Machine-learning estimates, not calculations

ML-estimated r2SCAN+rVV10 run on film of TiAl₃(001) on YRh₂(111) finished: work of separation W_sep = 3.51 J m⁻²
ML-estimated r2SCAN+rVV10 run on film of cubic TaN(100) on CoPt(100) finished: work of separation W_sep = 3.17 J m⁻²
ML-estimated r2SCAN+rVV10 run on P6/mmm YSi2(10-10) on P212121 Ag2GeO3(010) (remark: this method failed a lab check: work of separation) finished: work of separation W_sep = 2.02 J m⁻²
ML-estimated r2SCAN+rVV10 run on film of BiInO₃(100) on InGaP₂(100) [zincblende (110)] finished: work of separation W_sep = 1.36 J m⁻²
ML-estimated r2SCAN+rVV10 run on film of Pd₂B(101) on Ba₂MgWO₆(111) (remark: this method failed a lab check: work of separation) finished: work of separation W_sep = 1.27 J m⁻²
ML-estimated r2SCAN+rVV10 run on film of V₃S(110) on BaNb₇O₉(001) finished: work of separation W_sep = 1.78 J m⁻²
ML-estimated r2SCAN+rVV10 run on film of ScPt₃(100) on WSi₂(001) finished: work of separation W_sep = 4.56 J m⁻²
ML-estimated r2SCAN+rVV10 run on film of BaNbO₃(100) on Na(110) finished: work of separation W_sep = 0.69 J m⁻²
ML-estimated r2SCAN+rVV10 run on film of Ca₂Sn(100) on Pb₃O₄(100) finished: work of separation W_sep = 2.3 J m⁻²
ML-estimated r2SCAN+rVV10 run on ZrO2-terminated BaZrO₃(001) with a Sr(001) overlayer (remark: this method failed a lab check: a work of adhesion's change between two substrates) finished: work of separation W_sep = 1.35 J m⁻²
ML-estimated r2SCAN+rVV10 run on film of ScB₁₂(110) on RbDyO₂(101̄4) (remark: this method failed a lab check: work of separation) finished: work of separation W_sep = 1.73 J m⁻²
ML-estimated r2SCAN+rVV10 run on film of SnO₂(100) on CaPtO₃(010) finished: work of separation W_sep = 1.65 J m⁻²
ML-estimated r2SCAN+rVV10 run on film of Nb₂C(011) on Tl(0001) finished: work of separation W_sep = 1.69 J m⁻²
ML-estimated r2SCAN+rVV10 run on P-6m2 LiPd(10-10) on Pm-3m SrTl(110) finished: work of separation W_sep = 2.46 J m⁻²
ML-estimated r2SCAN+rVV10 run on film of Li₃Sb(100) on Na₃OCl(100) finished: work of separation W_sep = 1.3 J m⁻²
ML-estimated r2SCAN+rVV10 run on film of BaO₂(001) on CrN(100) finished: work of separation W_sep = 0.84 J m⁻²